As a reference point, ruthenium carbide has an ML-estimated Young modulus of 911 GPa.
As a reference point, Mg₃(GaO₃)₂ has an ML-estimated refractive index of 1.88.
As a reference point, Sr₃InAs₃ has an ML-estimated thermal conductivity of 1.20 W/(m K).
As a reference point, Fmmm K₂Fe₃S₄ has an ML-estimated thermal conductivity of 2.56 W/(m K).
As a reference point, SrZnSeO has an ML-estimated band gap of 3.09 eV.
As a reference point, La0.9Pt0.1AlO3 has an ML-estimated static dielectric constant of 22.
As a reference point, Cd2SnGeN4 has an ML-estimated refractive index of 2.58.
As a reference point, Ti₃AuCN has an ML-estimated rigidity modulus of 97 GPa.